Approximate values from a learned model (not simulated directly)

With ML-r2SCAN+U, we obtain for Ba6VO8 (Fm-3m) a universal anisotropy index of 0.159.